Rough figures, taken from calculations and perturbed at random

{"compound": "gallium mononitride (GaN)", "system": "C_N-O_N pair", "method": "approximate HSE", "binding energy Eb (C_N⁻¹ + O_N⁺¹ → (C_N–O_N)⁰, energy cost of separating the pair) [eV]": 0.29}
{"compound": "sapphire (aluminum(III) oxide)", "system": "Ca_Al-Zr_Al pair", "method": "approximate HSE", "binding energy Eb (Ca_Al⁻¹ + Zr_Al⁺¹ → (Ca_Al–Zr_Al)⁰, energy cost of separating the pair) [eV]": 0.71}
{"compound": "gallium(III) antimonide (GaSb)", "system": "V_Ga-V_Sb pair", "method": "approximate HSE", "remark": "v_Sb can rearrange into a lower defect", "binding energy Eb (V_Ga⁻³ + V_Sb⁺¹ → (V_Ga–V_Sb)⁻², energy cost of separating the pair) [eV]": 1.99}
{"compound": "monoclinic hafnium(IV) oxide", "system": "Nb_Hf-H_i pair", "method": "approximate HSE", "binding energy Eb (Fermi level at the conduction band minimum, energy cost of separating the pair) [eV]": 0.06}
{"compound": "beta-gallium sesquioxide", "space_group": "C2/m", "system": "C_O-In_Ga pair", "method": "approximate HSE", "remark": "C_O–In_Ga(+4) may not be converged; C_O(+5) may not be converged", "binding energy Eb (Fermi level at the host's own trapped hole's level, energy cost of separating the pair) [eV]": -0.67}
{"compound": "zinc monoxide (ZnO)", "system": "Cu_Zn-V_Zn pair", "method": "approximate HSE", "binding energy Eb (neutral defects, energy cost of separating the pair) [eV]": 0.09}
{"compound": "gallium monophosphide (GaP)", "system": "N_P-O_P pair", "method": "approximate HSE", "binding energy Eb (N_P⁰ + O_P⁺¹ → (N_P–O_P)⁺¹, energy cost of separating the pair) [eV]": 0.13}
{"compound": "wurtzite AlN", "space_group": "P63mc", "system": "Hf on Al's site next to a vacancy of N", "method": "approximate HSE", "binding energy Eb (Hf_Al⁰ + V_N⁻¹ → (Hf_Al–V_N)⁻¹, energy cost of separating the pair) [eV]": 2.97}
{"compound": "4H-SiC", "space_group": "P63mc", "system": "Sc on Si's site next to interstitial C", "method": "approximate HSE", "binding energy Eb (Sc_Si⁻¹ + C_i⁰ → (Sc_Si–C_i)⁻¹, energy cost of separating the pair) [eV]": 0.63}
{"compound": "h-BN", "space_group": "P63/mmc", "system": "Be on B's site next to a vacancy of N", "method": "approximate HSE", "binding energy Eb (neutral defects, energy cost of separating the pair) [eV]": 5.64}
{"compound": "indium monophosphide (InP)", "system": "N_P-O_P pair", "method": "approximate HSE", "binding energy Eb (N_P⁰ + O_P⁰ + e⁻ → (N_P–O_P)⁻¹, energy cost of separating the pair) [eV]": 0.55}
{"compound": "diamond-cubic Ge", "space_group": "Fd-3m", "system": "C on Ge's site next to Ga on Ge's site", "method": "approximate HSE", "binding energy Eb (C_Ge⁰ + Ga_Ge⁻¹ → (C_Ge–Ga_Ge)⁻¹, energy cost of separating the pair) [eV]": 0.19}
{"compound": "gallium monoarsenide (GaAs)", "system": "As_Ga-O_As pair", "method": "approximate HSE", "remark": "the host may rearrange around O_As(-1)", "binding energy Eb (Fermi level at the conduction band minimum, energy cost of separating the pair) [eV]": 1.31}
{"compound": "baddeleyite (zirconium(IV) oxide)", "system": "Ga_Zr-Ti_Zr pair", "method": "approximate HSE", "binding energy Eb (Ga_Zr⁻¹ + Ti_Zr⁻² → (Ga_Zr–Ti_Zr)⁻³, energy cost of separating the pair) [eV]": -0.6}
{"compound": "beta-trisilicon tetranitride", "space_group": "P63/m", "system": "Ge_Si-Mg_Si pair", "method": "approximate HSE", "binding energy Eb (Ge_Si⁰ + Mg_Si⁰ → (Ge_Si–Mg_Si)⁰, energy cost of separating the pair) [eV]": -0.04}
{"compound": "HfZrO4", "space_group": "Pc", "system": "La on Hf's site next to Ta on Hf's site, an ordered alloy", "method": "approximate HSE", "binding energy Eb (La_Hf⁰ + Ta_Hf⁺¹ → (La_Hf–Ta_Hf)⁺¹, energy cost of separating the pair) [eV]": 0.49}
{"compound": "elemental silicon (Si)", "system": "Sn_Si-Cl_i pair", "method": "approximate HSE", "binding energy Eb (Sn_Si⁰ + Cl_i⁰ → (Sn_Si–Cl_i)⁰, energy cost of separating the pair) [eV]": -0.34}
{"compound": "bixbyite scandium sesquioxide", "system": "Si_Sc-V_Sc pair", "method": "approximate HSE", "binding energy Eb (Si_Sc⁻¹ + V_Sc⁻³ → (Si_Sc–V_Sc)⁻⁴, energy cost of separating the pair) [eV]": 0.14}
{"compound": "hafnon (hafnium(IV) silicate)", "system": "Si_Hf-V_O pair", "method": "approximate HSE", "binding energy Eb (neutral defects, energy cost of separating the pair) [eV]": 0.45}
{"compound": "cubic Y2O3", "space_group": "Ia-3", "system": "vacancy of O next to a vacancy of Y", "method": "approximate HSE", "binding energy Eb (neutral defects, energy cost of separating the pair) [eV]": 5.63}
{"compound": "tetragonal rutile tin(IV) oxide", "system": "V_O-V_Sn pair", "method": "approximate HSE", "remark": "v_O–v_Sn(+2) can rearrange into a lower defect; the host may rearrange around v_O–v_Sn(+2); a lower state of v_O–v_Sn(+2) may be missing; v_O–v_Sn can rearrange into a lower defect; v_Sn(0) can rearrange into a lower defect; the host may rearrange around v_Sn(0); v_Sn can rearrange into a lower defect", "binding energy Eb (V_O⁺² + V_Sn⁰ → (V_O–V_Sn)⁺², energy cost of separating the pair) [eV]": 2.13}
{"compound": "hexagonal lanthanum sesquioxide", "system": "N_O-Sr_La pair", "method": "approximate HSE", "remark": "the host may rearrange around N_O–Sr_La(+2); the host may rearrange around N_O(+3); N_O(+3) may not be converged", "binding energy Eb (N_O⁺³ + Sr_La⁻¹ → (N_O–Sr_La)⁺², energy cost of separating the pair) [eV]": 0.64}
{"compound": "monoclinic indium gallium zinc oxide (InGaZnO4)", "space_group": "P2/m", "system": "Sn_In-V_Zn pair, chemically ordered alloy", "method": "approximate HSE", "remark": "the host may rearrange around Sn_In–v_Zn(+1); Sn_In–v_Zn can rearrange into a lower defect; the host may rearrange around v_Zn(+1); a lower state of v_Zn(+1) may be missing", "binding energy Eb (Fermi level at the valence band maximum, energy cost of separating the pair) [eV]": -1.05}
{"compound": "2H-moly disulfide", "system": "Cl_S-Cl_S pair", "method": "approximate HSE", "binding energy Eb (Cl_S⁰ + Cl_S⁰ → (Cl_S–Cl_S)⁰, energy cost of separating the pair) [eV]": 0.32}
{"compound": "cubic calcium difluoride", "system": "Y_Ca-V_Ca pair", "method": "approximate HSE", "binding energy Eb (Y_Ca⁺¹ + V_Ca⁻² → (Y_Ca–V_Ca)⁻¹, energy cost of separating the pair) [eV]": 1.05}
{"compound": "α-quartz SiO2", "space_group": "P3221", "system": "C on Si's site next to Hf on Si's site", "method": "approximate HSE", "remark": "C_Si–Hf_Si can rearrange into a lower defect", "binding energy Eb (C_Si⁰ + Hf_Si⁰ → (C_Si–Hf_Si)⁰, energy cost of separating the pair) [eV]": 0.24}
{"compound": "bixbyite diindium trioxide", "space_group": "Ia-3", "system": "Mo_In-Zr_In pair", "method": "approximate HSE", "binding energy Eb (Mo_In⁺³ + Zr_In⁺¹ → (Mo_In–Zr_In)⁺⁴, energy cost of separating the pair) [eV]": -0.86}
{"compound": "2H-tungsten(IV) selenide", "space_group": "P63/mmc", "system": "Nb_W-V_W pair", "method": "approximate HSE", "binding energy Eb (Nb_W⁻¹ + V_W⁰ + h⁺ → (Nb_W–V_W)⁰, energy cost of separating the pair) [eV]": 0.64}
{"compound": "α-quartz germanium(IV) oxide", "space_group": "P3121", "system": "Al_Ge-Hf_Ge pair", "method": "approximate HSE", "remark": "the host may rearrange around Al_Ge–Hf_Ge(+1)", "binding energy Eb (Al_Ge⁺¹ + Hf_Ge⁰ → (Al_Ge–Hf_Ge)⁺¹, energy cost of separating the pair) [eV]": 0.44}